Machine-learning estimates, not calculations

[estimated hybrid DFT (HSE06)] wurtzite AlN, silicon–nitrogen defect pair (Si_{N}–Nᵢ): complex binding energy for Si_{N}⁺² + Nᵢ⁺¹ -> (Si_{N}–Nᵢ)⁺³ (positive = bound) = 3.2 eV
[ML-predicted hybrid DFT (HSE06)] corundum (Al₂O₃), chlorine–oxygen defect pair (Cl_{O}–Oᵢ): complex binding energy for neutral pair from neutral constituents (positive = bound) = 4.41 eV
[estimated hybrid DFT (HSE06)] m-HfO₂, tantalum–carbon defect pair (Ta_{Hf}–Cᵢ): complex binding energy for Ta_{Hf}⁺¹ + Cᵢ⁰ -> (Ta_{Hf}–Cᵢ)⁺¹ (positive = bound) = 0.36 eV
[ML-predicted hybrid DFT (HSE06)] 3C-SiC (F-43m), Cd on C's site next to S on C's site: complex binding energy for Fermi energy at the conduction band edge (positive = bound) = 1.53 eV
[ML-predicted hybrid DFT (HSE06)] quartz (SiO₂) (P3₂21), aluminum–yttrium defect pair (AlSi–YSi): complex binding energy for Al_{Si}⁻¹ + Y_{Si}⁰ -> (Al_{Si}–Y_{Si})⁻¹ (positive = bound) = 0.6 eV
[surrogate hybrid DFT (HSE06)] wurtzite GaN, tin–carbon defect pair (Sn_{Ga}–Cᵢ): complex binding energy for Sn_{Ga}⁺¹ + Cᵢ⁻¹ + e⁻ -> (Sn_{Ga}–Cᵢ)⁻¹ (positive = bound) = 0.63 eV
[ML-predicted hybrid DFT (HSE06)] beta-Ga2O3 (C2/m), Ba on Ga's site next to interstitial Li: complex binding energy for Ba_{Ga}⁻¹ + Liᵢ⁺¹ -> (Ba_{Ga}–Liᵢ)⁰ (positive = bound) = 0.7 eV